Rough figures, taken from calculations and perturbed at random

wurtzite BeO, diffusion of interstitial In, q = +1; approximate r2SCAN; migration barrier in all three dimensions 2.54 eV
zinc blende BAs, diffusion of interstitial Ar, q = 0; approximate HSE06; migration barrier in all three dimensions 1.64 eV
bulk 2H-WSe2, diffusion of interstitial K, q = +1; approximate r2SCAN (remark: r2SCAN's barrier changed by -0.31 eV from the smaller supercell to the larger, so it may not be converged in the cell's size); 2D migration barrier in the (0 0 1) plane 1.34 eV
monoclinic HfO2, migration of the Y_Hf–V_Hf pair, q = -5; approximate HSE06 (remark: The guest and the vacancy have formal charges of one sign, so they may repel, and be kept together only by the definition); energy barrier for migration along [0 0 1] 2.13 eV
diamond-cubic C, diffusion of interstitial vanadium, q = 0, unpaired electrons: 1; approximate r2SCAN; migration barrier in all three dimensions 1.77 eV
rutile TiO2, diffusion of interstitial Au, q = +1; approximate HSE06; energy barrier for migration along [0 0 1] 0.92 eV
rhombohedral LiTaO3, diffusion of interstitial Be, q = +2; approximate HSE06; 2D migration barrier in the (0 0 1) plane 0.01 eV
ordered crystalline InGaZnO4, diffusion of interstitial Sb, q = +5; approximate HSE06 (remark: In r2SCAN a form with the displaced host atom further from the guest, or the host further rearranged, lies up to 0.8 eV below the lowest compact form; The lowest form's or the saddle's largest moves, in the smaller cell and then in HSE06, add up to over 0.8 Å, so HSE06's value is less sure); energy barrier for migration along [0 1 0] 2.41 eV
monoclinic ZrO2, diffusion of interstitial F, q = -1; approximate r2SCAN (remark: The lowest form's or the saddle's largest moves, in the smaller cell and then in HSE06, add up to over 0.8 Å, so HSE06's value is less sure); 2D migration barrier in the (1 0 0) plane 1.58 eV
Mo, vacancy-mediated vanadium diffusion on the Mo sublattice; approximate r2SCAN; migration barrier in all three dimensions 1.39 eV
ZnTe, diffusion of interstitial Ar, q = 0; approximate r2SCAN; migration barrier in all three dimensions 1.1 eV
zinc blende ZnS, diffusion of interstitial Al, q = +3; approximate HSE06 (remark: In r2SCAN a form with the displaced host atom further from the guest, or the host further rearranged, lies up to 0.3 eV below the lowest compact form); migration barrier in all three dimensions 1.61 eV
garnet Y3Al5O12, diffusion of interstitial S, q = +2; approximate HSE06; migration barrier in all three dimensions 1.24 eV
ordered zinc blende Si0.5Ge0.5, diffusion of interstitial He, q = 0; approximate r2SCAN; migration barrier in all three dimensions 1.06 eV
corundum Al2O3, diffusion of interstitial Si, q = 0; approximate HSE06; 2D migration barrier in the (0 0 1) plane 1.98 eV
SiC (P63mc), Pt migration by the interstitial mechanism, 4H, charge +2; approximate HSE06; 2D migration barrier in the (0 0 1) plane 2.12 eV
Cu2O (Pn-3m), Ga migration by the interstitial mechanism, cuprite, charge +1; approximate r2SCAN; migration barrier in all three dimensions 0.3 eV
AlN (P63mc), Ti migration by the interstitial mechanism, wurtzite, charge +2, unpaired electrons: 2; approximate r2SCAN (remark: r2SCAN's barrier changed by +0.32 eV from the smaller supercell to the larger, so it may not be converged in the cell's size; The lowest form's or the saddle's largest moves, in the smaller cell and then in HSE06, add up to over 0.8 Å, so HSE06's value is less sure); 2D migration barrier in the (0 0 1) plane 2.36 eV
AlAs (F-43m), Ag migration by the interstitial mechanism, zinc-blende, charge +1; approximate HSE06; migration barrier in all three dimensions 0.67 eV
α-quartz GeO2, diffusion of interstitial Si, q = 0; approximate r2SCAN (remark: r2SCAN's barrier changed by +0.45 eV from the smaller supercell to the larger, so it may not be converged in the cell's size; In r2SCAN a form with the displaced host atom further from the guest, or the host further rearranged, lies up to 0.1 eV below the lowest compact form; At the highest saddle the closed shell isn't the lowest electronic state); migration barrier in all three dimensions 3.74 eV
Y2O3 (Ia-3), C migration by the vacancy mechanism, bixbyite, on O's site, paired with a vacancy of O, charge 0; approximate r2SCAN; migration barrier in all three dimensions 2.97 eV
hexagonal BN, diffusion of interstitial As, q = -1; approximate r2SCAN; 2D migration barrier in the (0 0 1) plane 0.02 eV
fluorite-type CaF2, diffusion of interstitial Ag, q = +1; approximate HSE06 (remark: r2SCAN's barrier changed by -0.33 eV from the smaller supercell to the larger, so it may not be converged in the cell's size); migration barrier in all three dimensions 2.36 eV
WC-type TaN, migration of the As_N–V_N pair; approximate r2SCAN; 2D migration barrier in the (0 0 1) plane 5.28 eV
GaN, diffusion of interstitial Fe, q = +2, unpaired electrons: 4; approximate HSE06; 2D migration barrier in the (0 0 1) plane 1.3 eV
Ge (Fd-3m), Sb migration by the interstitial mechanism, diamond-cubic, charge +1; approximate HSE06; migration barrier in all three dimensions 0.83 eV
bcc Ta, migration of the Ag_Ta–V_Ta pair; approximate r2SCAN; migration barrier in all three dimensions 1.03 eV